Formula & Space group & Theory & Result \\
\hline
LiInAlSbN$_4$ & Pc & ML-r2SCAN meta-GGA & electronic permittivity by r2SCAN 5.43 \\
interface between NbB and Ga$_2$AsP(001) & - & ML-r2SCAN meta-GGA & interface energy 1.43 J/m² \\